Neural-network predictions for real and hypothetical materials:

Crystal  Space group  Theory  Result
Ba2ZrVO6  I4/mmm  ML-HSE06  predicted energy band gap 2.33 eV
Ce7AsS5  Cmcm  ML-r²SCAN+rVV10  plasma energy 1.74 eV